film of a-Nb$_{0.7}$Zr$_{0.3}$O$_{2.35}$ on InGaAs$_{2}$
functional: ML-r²SCAN with hybrid band edges
remark: a learned potential made the glass; this method failed a lab check
electron barrier: 1.62 eV

BaO2 [C2/c], F on O's site
functional: ML-r²SCAN with HSE06 band edges
remark: further charges may be stable
transition level above valence band (+1/0): 1.15 eV